Within ML-r2SCAN meta-GGA, Au2 Cu9 Pt1 (P4/mmm, #123) is found to have a second-order elastic constant C13 of 148 GPa. Within ML-r2SCAN meta-GGA, Cu2 Mg3 Rh1 (P4/mmm, #123) is found to have a second-order elastic constant C13 of 72 GPa. Within ML-r2SCAN+rVV10, In2 O6 Rh2 Sr5 Y1 (Pmmm, #47) is found to have a second-order elastic constant C13 of 50 GPa. Within ML-r2SCAN meta-GGA, Al1 Ir9 Sn2 (P4/mmm, #123) is found to have a second-order elastic constant C13 of 220 GPa. Within ML-r2SCAN meta-GGA, As1 Ir8 (I4/mmm, #139) is found to have a second-order elastic constant C13 of 230 GPa. Within ML-r2SCAN+rVV10, Y3PS2 (Immm) is found to have a second-order elastic constant C13 of 58 GPa. Within ML-r2SCAN meta-GGA, Ca1 In2 O6 Zr1 (R3, #146) is found to have a second-order elastic constant C13 of 101 GPa. Within ML-r2SCAN meta-GGA, Cu1 Eu1 Ir2 O12 Y4 (Cm, #8) is found to have a second-order elastic constant C13 of 115 GPa.